formula & space group & system & method & remark & result \\
\hline
PbZr0.25Sn0.75O3/LaInO3 on BaSn0.5Ti0.5O3(001) & - & - & an ML model of a dielectric-dependent hybrid + spin-orbit coupling & this method failed a lab check & conduction band step from PbZr₀.₂₅Sn₀.₇₅O₃ to LaInO₃ 0.96 eV \\
TiSb₄I₈O₂₀ & I23, cubic & O self-interstitial (Oᵢ), Δμ at the growth limit of lowest defect ΔH_f & ML-r2SCAN with HSE06 band edges & further charges may be stable & midgap formation energy 1.13 eV \\